Estimated by a model fitted to DFT

Formula & Theory & Remark & Work of separation [J/m^2] \\
\hline
Cmcm Zr$_{3}$AlN(001) deposited on P6$_{3}$/mmc K$_{3}$P(10-10) & ML-r2SCAN+rVV10 & this method failed a lab check: work of separation & 1.2 \\